Surrogate-model predictions

formula  system  theory  remark  (2−/1−) CTL above the VBM [eV]
ferroelectric orthorhombic hafnia  Fe<sub>Hf</sub>–V<sub>O</sub> complex  ML-estimated hybrid DFT (HSE06)  shallow levels aren't counted  4.47